# Machine-learning estimates for known or invented materials (not calculations)

ML-r2SCAN with HSE06's shift run on Si0.41Zn0.4B0.19O1.505 glass (remark: a learned potential made the glass; this method failed a lab check) finished: predicted Tauc bandgap Eg = 4.5 eV
ML-r2SCAN with HSE06's shift run on SiBAlOxNy glass (Si:B:Al = 65:21:14, O:N = 65:35) (remark: a learned potential made the glass; this method failed a lab check) finished: predicted Tauc bandgap Eg = 5.5 eV
ML-r2SCAN with HSE06's shift run on In0.21Ge0.15Sb0.16S0.48 glass (remark: a learned potential made the glass; this method failed a lab check) finished: predicted Tauc bandgap Eg = 0.8 eV
ML-r2SCAN with HSE06's shift run on Ge0.44Te0.15Se0.41 glass (remark: a learned potential made the glass; this method failed a lab check) finished: predicted Tauc bandgap Eg = 0.8 eV
ML-r2SCAN with HSE06's shift run on Ge0.31Si0.39As0.3 glass (remark: a learned potential made the glass; this method failed a lab check) finished: predicted Tauc bandgap Eg = 0.9 eV
ML-r2SCAN with HSE06's shift run on SiAlBOxNy glass (Si:Al:B = 53:44:3, O:N = 54:46) (remark: a learned potential made the glass; this method failed a lab check) finished: predicted Tauc bandgap Eg = 5.1 eV
ML-r2SCAN with HSE06's shift run on amorphous B70Ag18Y12 oxynitride with 35% N (remark: a learned potential made the glass; this method failed a lab check) finished: predicted Tauc bandgap Eg = 4.1 eV
ML-r2SCAN with HSE06's shift run on Zr0.62Nb0.29Hf0.09O2.145 glass (remark: a learned potential made the glass; this method failed a lab check) finished: predicted Tauc bandgap Eg = 4.4 eV
ML-r2SCAN with HSE06's shift run on Te0.58Hf0.42O2 glass (remark: a learned potential made the glass; this method failed a lab check) finished: predicted Tauc bandgap Eg = 3.8 eV
ML-r2SCAN with HSE06's shift run on Ta0.51La0.49O2.01 glass (remark: a learned potential made the glass; this method failed a lab check) finished: predicted Tauc bandgap Eg = 5.1 eV
ML-r2SCAN with HSE06's shift run on SiCaZrOxNy glass (Si:Ca:Zr = 78:13:9, O:N = 94:6) (remark: a learned potential made the glass; this method failed a lab check) finished: predicted Tauc bandgap Eg = 5.5 eV
ML-r2SCAN with HSE06's shift run on Al0.6Ti0.33Ge0.07O1.7 glass (remark: a learned potential made the glass; this method failed a lab check) finished: predicted Tauc bandgap Eg = 4.3 eV
ML-r2SCAN with HSE06's shift run on La0.43Ti0.35Hf0.22O1.785 glass (remark: a learned potential made the glass; this method failed a lab check) finished: predicted Tauc bandgap Eg = 4.6 eV
ML-r2SCAN with HSE06's shift run on Al0.65W0.17Zr0.14Si0.04O1.845 glass (remark: a learned potential made the glass; this method failed a lab check) finished: predicted Tauc bandgap Eg = 4.4 eV
ML-r2SCAN with HSE06's shift run on Ge0.41Sb0.16Se0.43 glass (remark: a learned potential made the glass; this method failed a lab check) finished: predicted Tauc bandgap Eg = 0.6 eV
ML-r2SCAN with HSE06's shift run on Zr0.78B0.14W0.08O2.01 glass (remark: a learned potential made the glass; this method failed a lab check) finished: predicted Tauc bandgap Eg = 4.5 eV
ML-r2SCAN with HSE06's shift run on amorphous Si75Co14Al11 oxide (remark: a learned potential made the glass; this method failed a lab check) finished: predicted Tauc bandgap Eg = 5.0 eV
ML-r2SCAN with HSE06's shift run on Y0.47Si0.38Al0.15O1.69 glass (remark: a learned potential made the glass; this method failed a lab check) finished: predicted Tauc bandgap Eg = 6.2 eV
ML-r2SCAN with HSE06's shift run on Y0.51Hf0.32Al0.17O1.66 glass (remark: a learned potential made the glass; this method failed a lab check) finished: predicted Tauc bandgap Eg = 5.6 eV
ML-r2SCAN with HSE06's shift run on Al0.03Sb0.09Te0.88 glass (remark: a learned potential made the glass; this method failed a lab check) finished: predicted Tauc bandgap Eg = 0.5 eV
ML-r2SCAN with HSE06's shift run on Ge0.3Te0.26Se0.44 glass (remark: a learned potential made the glass; this method failed a lab check) finished: predicted Tauc bandgap Eg = 1.0 eV
ML-r2SCAN with HSE06's shift run on As0.11Sb0.38Se0.38S0.13 glass (remark: a learned potential made the glass; this method failed a lab check) finished: predicted Tauc bandgap Eg = 1.2 eV
ML-r2SCAN with HSE06's shift run on amorphous Si52Ti29La19 oxide (remark: a learned potential made the glass; this method failed a lab check) finished: predicted Tauc bandgap Eg = 4.6 eV
ML-r2SCAN with HSE06's shift run on Ge0.42Te0.36S0.22 glass (remark: a learned potential made the glass; this method failed a lab check) finished: predicted Tauc bandgap Eg = 0.6 eV
ML-r2SCAN with HSE06's shift run on Se0.84S0.16 glass (remark: a learned potential made the glass; this method failed a lab check) finished: predicted Tauc bandgap Eg = 1.6 eV
ML-r2SCAN with HSE06's shift run on amorphous Au50Nb21Ti16Zr13 oxide (remark: a learned potential made the glass; this method failed a lab check) finished: predicted Tauc bandgap Eg = 3.5 eV
ML-r2SCAN with HSE06's shift run on YSrOxNy glass (Y:Sr = 83:17, O:N = 65:35) (remark: a learned potential made the glass; this method failed a lab check) finished: predicted Tauc bandgap Eg = 3.0 eV
ML-r2SCAN with HSE06's shift run on Sc0.42Y0.34Al0.24O1.5 glass (remark: a learned potential made the glass; this method failed a lab check) finished: predicted Tauc bandgap Eg = 5.6 eV
ML-r2SCAN with HSE06's shift run on amorphous Cr5S39Te56 (remark: a learned potential made the glass; this method failed a lab check) finished: predicted Tauc bandgap Eg = 0.6 eV
ML-r2SCAN with HSE06's shift run on amorphous Al45Si40Ti8B7 oxynitride with 30% N (remark: a learned potential made the glass; this method failed a lab check) finished: predicted Tauc bandgap Eg = 3.9 eV
ML-r2SCAN with HSE06's shift run on amorphous Hf64Al25Mg11 oxide (remark: a learned potential made the glass; this method failed a lab check) finished: predicted Tauc bandgap Eg = 5.6 eV
ML-r2SCAN with HSE06's shift run on amorphous Y80Nb20 oxide (remark: a learned potential made the glass; this method failed a lab check) finished: predicted Tauc bandgap Eg = 4.6 eV